Values estimated by a neural network for possibly hypothetical materials

According to ML-r2SCAN, zinc gallium arsenide (Zn₆Ga₂As) in No. 189 has a reflectance (650 nm) of 72.9 %.

According to ML-r2SCAN, intermetallic GdFe₆Sn₆ in No. 63 has a reflectance (650 nm) of 52.8 %.